Neural-network predictions for possibly hypothetical materials

Crystal; Space group; System; Theory; Remark; Result
TiMn₂BeSi₂; P6̄m2, no. 187; -; ML-r2SCAN; -; predicted band gap 0.0 eV
Mn₃HfO₈; R3̄m, no. 166; -; ML-r2SCAN+U+rVV10; -; electron effective mass 1.6 m_e
P-3m1 CaMg2As2(10-11) on Fm-3m PbSe(110); -; -; ML-r2SCAN+rVV10 with HSE06 band edges; -; valence offset (film less substrate) 0.2 eV
GeS₂; Pca2₁, no. 29; -; ML-r2SCAN+rVV10; -; predicted band gap 2.7 eV
YMnAl₂; Cmcm, no. 63; neutral Al vacancy (V_Al), Al-rich limit; ML-r2SCAN; -; formation energy 2.1 eV
a-HfSiO₄ with a Mn₃Pt overlayer, interfacial oxygen 7 nm⁻²; -; -; ML-r2SCAN; "a learned potential made the glass; this method failed a lab check"; effective work function 5.4 eV
amorphous Hf73Y11Al10La6 oxide; -; -; ML-r2SCAN+rVV10; a learned potential made the glass; formation energy -3.7 eV/atom
Si₀.₇₅Ge₀.₁₈₇₅Sn₀.₀₆₂₅/Si₀.₅₉₃₇₅Ge₀.₄₀₆₂₅ heterostructure, coherently strained to (001)-oriented Ge; -; -; ML-HSE06 + SOC; this method failed a lab check; electron barrier from the first layer into the second 0.1 eV